Estimates from a network trained on simulations for materials that may not exist (not calculations).

With ML-r²SCAN+rVV10 with HSE06 band edges, we obtain for Fm-3m Al(110) on I4/mmm Ba2HfS4(001) (remark: this method failed a lab check) an electron Schottky barrier of -0.65 eV.

With ML-r²SCAN+rVV10 with HSE06 band edges, we obtain for Ag(111) on SrTiO3(110) (remark: this method failed a lab check) an electron Schottky barrier of 0.22 eV.

With ML-r²SCAN+rVV10 with HSE06 band edges, we obtain for Pnnm CuSe2(001) on R-3c MgCO3(10-14) (remark: this method failed a lab check) an electron Schottky barrier of 3.72 eV.

Calculations on ScSb(100) on ScF3(110) with ML-r²SCAN+rVV10 with HSE06 band edges (remark: this method failed a lab check) yield an electron Schottky barrier of 1.60 eV.

With ML-r²SCAN+rVV10 with HSE06 band edges, we obtain for Pnma ZrGe(110) on R-3c Al2O3(0001) (remark: this method failed a lab check) an electron Schottky barrier of 3.99 eV.

With ML-r²SCAN+rVV10 with HSE06 band edges, we obtain for FeCo(110) on CaO(100), lattice match 2 (remark: this method failed a lab check) an electron Schottky barrier of 2.37 eV.

Calculations on Fe(100) on MoSe2(0001) with ML-r²SCAN+rVV10 with HSE06 band edges (remark: this method failed a lab check) yield an electron Schottky barrier of 0.53 eV.

Calculations on Fm-3m VH2(110) on F-43m YNiBi(110) with ML-r²SCAN+rVV10 with HSE06 band edges (remark: this method failed a lab check) yield an electron Schottky barrier of 0.19 eV.

With ML-r²SCAN+rVV10 with HSE06 band edges, we obtain for Pm-3m TmTl(110) on P63/mmc BN(0001) (remark: this method failed a lab check; 4f levels left out) an electron Schottky barrier of 1.68 eV.

With ML-r²SCAN+rVV10 with HSE06 band edges, we obtain for ZrSi2(010) on YTaO4(010), lattice match 3 (remark: this method failed a lab check) an electron Schottky barrier of 0.83 eV.

With ML-r²SCAN+rVV10 with HSE06 band edges, we obtain for Ag(111) on AgGaTe2(110) (remark: this method failed a lab check) an electron Schottky barrier of 0.47 eV.

Calculations on MnAs(10-10) on IrSb3(110) with ML-r²SCAN+rVV10 with HSE06 band edges (remark: this method failed a lab check) yield an electron Schottky barrier of 0.78 eV.

Calculations on Mo2GaC(0001) on NaF(100) with ML-r²SCAN+rVV10 with HSE06 band edges (remark: this method failed a lab check) yield an electron Schottky barrier of 2.77 eV.

With ML-r²SCAN+rVV10 with HSE06 band edges, we obtain for rock-salt NbN(100) on AgTaF6(001) (remark: this method failed a lab check) an electron Schottky barrier of 0.79 eV.

With ML-r²SCAN+rVV10 with HSE06 band edges, we obtain for LaRh2(110) on cubic HfO2(110) (remark: this method failed a lab check) an electron Schottky barrier of 1.83 eV.

Calculations on P6/mmm ScB2(10-11) on Ibam SiSe2(110), fit 2 with ML-r²SCAN+rVV10 with HSE06 band edges (remark: this method failed a lab check) yield an electron Schottky barrier of 0.29 eV.